Machine-learning estimates for known or invented materials.

According to ML-r²SCAN with HSE06 band edges, a HfMo2/SiGe(110) Schottky contact (remark: this method failed a lab check) has an Ec − EF at the interface of 0.54 eV.
According to ML-r²SCAN+rVV10 with HSE06 band edges, a film of La2BiO2(103) on Si2CN4(100) (remark: this method failed a lab check) has an Ec − EF at the interface of 2.99 eV.
At the ML-r²SCAN+rVV10 with HSE06 band edges level, a HgCdTe2(001) [zincblende (100)]/Lu2Ti2O7(110) stack shows a VBM of HgCdTe2 relative to Lu2Ti2O7 of 2.60 eV.
At the ML-HSE level, Cs2Ni5Co2O6(AsO4)2 [P-1] shows a predicted energy band gap of 3.23 eV.
At the ML-HSE level, Co2AgSb2F11 [Pba2] shows a predicted energy band gap of 4.53 eV.
According to ML-r²SCAN+rVV10, Ba8Nb2As12Ir4Ru [P42/nmc] has a predicted energy band gap of 0.00 eV.
According to ML-r²SCAN+rVV10, N11H12O3 [P21] has a predicted energy band gap of 2.68 eV.
According to ML-r²SCAN, InNi on amorphous ZrO2 with 7 O/nm² between them (remark: a learned potential made the glass; this method failed a lab check) has an effective work function of the metal on the dielectric of 4.86 eV.
According to ML-r²SCAN, Fe85Nb5B10 glass (at.%) (remark: a learned potential made the glass) has a formation energy of 0.10 eV atom⁻¹.
According to ML-r²SCAN+rVV10 with HSE06 band edges, F on Te's site in GaGeTe [R-3m] (in the growth that favours it most) (remark: further charges may be stable) has a defect formation energy at mid-gap of 1.50 eV.
At the ML-r²SCAN+rVV10 level, Sr8PtCu2 [C2/m] shows a plasma energy of 2.13 eV.
At the ML-r²SCAN level, InGa31O48 [P1] shows a bulk modulus B0 of 214 GPa.